Output of a DFT surrogate for possibly hypothetical materials (not first-principles results).

crystalline Pt3W gate on a-Al2O3, with 4.5 interfacial O atoms per nm² / ML-r2SCAN (remark: a learned potential made the glass; this method failed a lab check) / effective work function 5.8 eV
FeNi gate on a-HfO2 / ML-r2SCAN (remark: a learned potential made the glass; this method failed a lab check) / effective work function 4.3 eV